Machine-learning estimates for possibly hypothetical materials (not calculations)

crystal & space group & case & functional & remark & result \\
\hline
Cs$_2$Na$_2$IrO$_4$(10-2) & P2$_1$/c, monoclinic & from the bulk band edges & ML-r2SCAN & - & IP 2.21 eV \\
ordered Si$_{0.125}$Sn$_{0.125}$Ge$_{0.75}$(210) & P2$_1$3, cubic & - & ML-r2SCAN & - & IP 4.82 eV \\
crystalline Hf$_3$PdC$_4$/amorphous Al$_2$O$_3$ interface, with 2 interfacial O atoms per nm² & - & - & ML-r2SCAN & a learned potential made the glass & rigid work of separation 3.11 J/m^2 \\
Zn₃RuCl₈ & R3̄m & - & ML-r2SCAN+U+rVV10 & - & hole effective mass m$_p$* 5.3 m0 \\
Y$_3$CoSn$_5$Sb$_3$Pd(11-2) & Pm, monoclinic & - & ML-r2SCAN & - & vacuum work function 4.13 eV \\
Li$_2$Ba$_3$ZrS$_6$ & C2/m, monoclinic & - & ML-r2SCAN & - & enthalpy of formation -2.03 eV atom⁻¹ \\
YIn$_3$N$_4$ & P6$_3$mc, hexagonal & - & ML-HSE06 & - & enthalpy of formation -0.38 eV atom⁻¹ \\
Pt$_3$Te$_4$/c-BN (110) interface & - & - & ML-r2SCAN with HSE06 band edges & this method failed a lab check & n-type Schottky barrier 2.67 eV \\
Rb$_2$AcUTe$_4$ & P2/m, monoclinic & - & ML-r2SCAN+rVV10 & - & bulk modulus B$_0$ 27.8 GPa \\
CaAg$_2$ZnV$_2$O$_8$ & P-3, trigonal & Zn vacancy & ML-r2SCAN with HSE06 band edges & further charges may be stable & charge-state transition level (0/+) referenced to the VBM 0.73 eV \\
PbTiO3/YIn0.75Lu0.25O3 on PrScO3(001) & - & - & an ML model of a dielectric-dependent hybrid with spin–orbit coupling & this method failed a lab check & hole barrier from PbTiO$_3$ into YIn$_{0.75}$Lu$_{0.25}$O$_3$ 0.91 eV \\
InAsP (50% P)–CdMgSe (31.25% Cd) heterointerface, (110) orientation, at the in-plane lattice constant of GaSb & - & - & ML-HSE06 with spin–orbit coupling & this method failed a lab check & electron barrier from InAs$_{0.5}$P$_{0.5}$ into Cd$_{0.3125}$Mg$_{0.6875}$Se 0.76 eV \\
Ba6GdZn16Si3Ge9 & P4/mmm & (110) surface & ML-r2SCAN & - & vacuum work function 3.30 eV \\
amorphous B$_{0.81}$Nb$_{0.19}$O$_{1.69}$ & - & - & ML-r2SCAN+rVV10 & a learned potential made the glass & energy of formation -2.58 eV atom⁻¹ \\
Ni$_7$FeTa$_{16}$O$_{48}$ & C2/m, monoclinic & - & ML-r2SCAN+U & - & bulk modulus B$_0$ 209 GPa \\
Y$_2$Ge$_4$Zn$_3$As & P-4m2, tetragonal & - & ML-r2SCAN & - & enthalpy of formation -0.39 eV atom⁻¹ \\
Bi$_7$Sb$_3$Pd$_3$Rh & Amm2, orthorhombic & - & ML-r2SCAN+rVV10 & - & bulk modulus B$_0$ 83 GPa \\
Hf$_3$GeO$_8$ & P-43m, cubic & Hf-site Nb & ML-HSE06 & further charges may be stable & charge-state transition level (0/+) referenced to the VBM 3.16 eV \\
CaPtGaSn & C2/m, monoclinic & - & ML-r2SCAN & - & predicted band gap 0.00 eV \\
Bi2Se3 & Pnma & O on Bi's site & ML-r2SCAN+rVV10 with HSE06 band edges & further charges may be stable & charge-state transition level (-/0) referenced to the VBM 0.62 eV \\
ScIr$_2$/c-BN (110) interface & - & - & ML-r2SCAN with HSE06 band edges & this method failed a lab check & n-type Schottky barrier 2.84 eV \\
Pd2PtZn4 & Cmmm & - & ML-r2SCAN & - & bulk modulus B$_0$ 143 GPa \\
CoInF$_3$ & Ama2, orthorhombic & - & ML-r2SCAN+U & - & effective mass of electrons 0.80 m0 \\
KLi2NbS4 & I-42d & - & ML-r2SCAN+rVV10, without spin-orbit coupling, averaged at 300 K, over all directions & - & mean hole effective mass m$_h$* 1.67 m0 \\
La$_3$SnS$_8$(131) & Aea2, orthorhombic & - & ML-r2SCAN+rVV10 & - & IP 5.04 eV \\
MgNiSe$_2$ & I-42d, tetragonal & Ni-on-Mg antisite, in the growth that favours it most & ML-r2SCAN+rVV10 with HSE06 band edges & further charges may be stable & formation energy with the Fermi level at midgap 0.35 eV \\
Ir & Fm-3m, cubic & single sulfur impurity atom & ML-r2SCAN & - & solution energy relative to the elemental solute 2.83 eV \\
InGaN (25% In)–In$_{0.125}$Al$_{0.4375}$Ga$_{0.4375}$N heterointerface, (0001) orientation, at the in-plane lattice constant of AlN & - & - & ML-HSE06 with spin–orbit coupling & this method failed a lab check & hole barrier from In$_{0.25}$Ga$_{0.75}$N into In$_{0.125}$Al$_{0.4375}$Ga$_{0.4375}$N 0.47 eV \\
Ba$_5$Nb$_4$O$_{15}$ & P-3c1, trigonal & neutral Ba vacancy, Ba-rich & ML-r2SCAN & - & defect formation enthalpy ΔH$_f$ 9.46 eV \\
ML ZrS$_2$ on a Tl (10-10) electrode & - & - & ML-r2SCAN+rVV10 & - & unrelaxed W$_{sep}$ 0.56 J/m^2 \\
GdY$_3$V$_{12}$O$_{36}$ & P2$_1$, monoclinic & Y vacancy ($\mathrm{Vac_{Y}}$) diffusion, ion charge: 3, path: the easiest & ML-r2SCAN on a learned potential's paths & - & migration energy 2.45 eV \\
Pm-3m HoTl(100) on Pnma LaYO3(100) & - & - & ML-r2SCAN+rVV10 with HSE06 band edges & this method failed a lab check; 4f levels left out & n-type Schottky barrier 1.54 eV \\